Machine-learning estimates, not calculations

ML-estimated r2SCAN+rVV10 run on Bi2Al4O9(010)/Sr2Nb2O7(010) interface finished: work of separation = 0.64 J m-2
ML-estimated r2SCAN+rVV10 run on NbPd3(112)/MoSe2(0001) interface (remark: this method failed a lab check: work of separation) finished: work of separation = 1.24 J m-2
ML-estimated r2SCAN+rVV10 run on AlB2(0001)/RbSmO2(0001) interface (remark: this method failed a lab check: work of separation) finished: work of separation = 0.54 J m-2
ML-estimated r2SCAN+rVV10 run on Pd(111)/trigonal La2O3(01-11) interface (remark: this method failed a lab check: work of separation) finished: work of separation = 1.36 J m-2
ML-estimated r2SCAN+rVV10 run on Pm-3m YAg(110) on Im-3m Li(110) finished: work of separation = 1.44 J m-2
ML-estimated r2SCAN+rVV10 run on Na(110)/Co2MnGa(110) interface finished: work of separation = 1.44 J m-2
ML-estimated r2SCAN+rVV10 run on zinc-blende BN(110)/In4Te3(010) interface finished: work of separation = 0.29 J m-2
ML-estimated r2SCAN+rVV10 run on CoSi2(110)/CaTiO3(100) interface (remark: this method failed a lab check: work of separation) finished: work of separation = 1.86 J m-2
ML-estimated r2SCAN+rVV10 run on R-3m Bi(01-12) on Fm-3m BaF2(111) (remark: this method failed a lab check: work of separation) finished: work of separation = 0.2 J m-2
ML-estimated r2SCAN+rVV10 run on Tc(0001)/AuSn(10-11) interface finished: work of separation = 2.84 J m-2
ML-estimated r2SCAN+rVV10 run on R-3m HgIn(01-12) on Pm-3m TmAu(100) finished: work of separation = 2.29 J m-2
ML-estimated r2SCAN+rVV10 run on Pd(100)/Na2S5(011) interface (remark: this method failed a lab check: work of separation) finished: work of separation = 1.57 J m-2
ML-estimated r2SCAN+rVV10 run on Ag(111) on NaTaO3(001) (orthorhombic perovskite structure) (remark: this method failed a lab check: a work of adhesion's change between two substrates) finished: work of separation = 0.63 J m-2
ML-estimated r2SCAN+rVV10 run on Mg(10-11)/PdTe(10-10) interface finished: work of separation = 1.6 J m-2
ML-estimated r2SCAN+rVV10 run on TiSi(001)/ZnPdF6(0001) interface (remark: this method failed a lab check: work of separation) finished: work of separation = 4.29 J m-2
ML-estimated r2SCAN+rVV10 run on Er2O2Se(01-11)/BeSe(110) interface finished: work of separation = 0.77 J m-2
ML-estimated r2SCAN+rVV10 run on Cu(111)/Cs2HgO2(101) interface (remark: this method failed a lab check: work of separation) finished: work of separation = 0.35 J m-2
ML-estimated r2SCAN+rVV10 run on Ta2N(0001)/Ni(111) interface finished: work of separation = 5.66 J m-2
ML-estimated r2SCAN+rVV10 run on YH2(111)/PbBr2(001) interface (remark: this method failed a lab check: work of separation) finished: work of separation = 0.8 J m-2
ML-estimated r2SCAN+rVV10 run on InGaO3(0001)/Ca3SiO(110) interface finished: work of separation = 2 J m-2
ML-estimated r2SCAN+rVV10 run on cubic La(111)/Pa(101) interface finished: work of separation = 2.49 J m-2
ML-estimated r2SCAN+rVV10 run on ScAs(100)/hexagonal Co(10-11) interface finished: work of separation = 2.41 J m-2
ML-estimated r2SCAN+rVV10 run on MgPd(100)/NbPd3(001) interface finished: work of separation = 3.81 J m-2
ML-estimated r2SCAN+rVV10 run on ZrGe2(010)/WC(10-10) interface finished: work of separation = 3.61 J m-2
ML-estimated r2SCAN+rVV10 run on Ti3AlN(110)/In(001) interface finished: work of separation = 2.92 J m-2
ML-estimated r2SCAN+rVV10 run on YCu5(10-10)/NbAs(001) interface finished: work of separation = 3.23 J m-2
ML-estimated r2SCAN+rVV10 run on VB2(10-12)/tetragonal GeO2(110) interface (remark: this method failed a lab check: work of separation) finished: work of separation = 2.18 J m-2
ML-estimated r2SCAN+rVV10 run on SrCN2(01-12)/Ac2O3(0001) interface finished: work of separation = 0.97 J m-2
ML-estimated r2SCAN+rVV10 run on Pbam Ru5Si3(010) on I4/mcm Fe2B(101) finished: work of separation = 4.07 J m-2
ML-estimated r2SCAN+rVV10 run on LaRhO3(100)/GaAs(110) interface finished: work of separation = 1.79 J m-2
ML-estimated r2SCAN+rVV10 run on Cr2AlC(0001)/LaCd(111) interface finished: work of separation = 3.02 J m-2
ML-estimated r2SCAN+rVV10 run on Fm-3m Ag(100) on Cmcm TaB(010) finished: work of separation = 3.07 J m-2